Machine-learning estimates, not calculations

| Crystal | Space group | System | Method | Remark | Result |
|---|---|---|---|---|---|
| wurtzite GaN | - | iron interstitial beside a silicon atom occupying a gallium site | estimated HSE06 | shallow levels aren't counted | location of ε(+3/+2) above the valence band edge 0.35 eV |
| HfO2 | P21/c | migration of interstitial chromium, monoclinic, charge +2 | ML-estimated HSE06 | - | activation energy for migration 2.95 eV |